glassy Ge33Se24Si8Te35 by ML-r2SCAN+D3 (remark: a learned potential made the glass) -> formation energy -0.1 eV atom⁻¹
BiAlO3/BaTixGe1−xO3 (x = 0.75) heterojunction on PbTiO3(001) by an ML model of a dielectric-dependent hybrid + spin-orbit coupling (remark: this method failed a lab check) -> conduction band offset ΔEc (positive if lower in the first layer) 0.0 eV